# Estimates from a network trained on simulations (not simulated directly)

[ML-r²SCAN+rVV10] K2Mg(H2P2Te7)2·2H2O (P-1): bulk modulus K = 13.9 GPa
[ML-r²SCAN+rVV10] Ca7LuO8 (Fm-3m): bulk modulus K = 128 GPa
[ML-DFT-r2SCAN] Ta2ZnGa (Fm-3m): bulk modulus K = 173 GPa
[ML-r²SCAN+U] Ni5Cr(PO4)6 (R3): bulk modulus K = 118 GPa
[ML-DFT-r2SCAN] MgLa2 (R-3): bulk modulus K = 27.6 GPa
[ML-DFT-r2SCAN] AlGa3 (Cmcm): bulk modulus K = 67 GPa
[ML-r²SCAN+rVV10] Th5Ti2As7SeS (Pm): bulk modulus K = 105 GPa
[ML-DFT-r2SCAN] Hf3Ni3PdInSn2 (Imm2): bulk modulus K = 144 GPa